Surrogate-model predictions

ML-predicted HSE run on theta-Al2O3 (C2/m, no. 12), manganese incorporated on the aluminum sublattice next to a copper interstitial defect (Mn_{Al}–Cu_{i}) (remark: shallow levels aren't counted) finished: (+2/+1) level relative to the valence band maximum = 1.82 eV
ML-predicted HSE run on 4H-SiC, boron incorporated on the carbon sublattice next to oxygen incorporated on the silicon sublattice (BC–OSi) finished: association energy (neutral pair from neutral constituents, isolated defects minus complex) = 2.89 eV
ML-estimated HSE run on HfO2 (P21/c), Se migration by the interstitial mechanism, monoclinic, charge +6 finished: migration barrier = 2.95 eV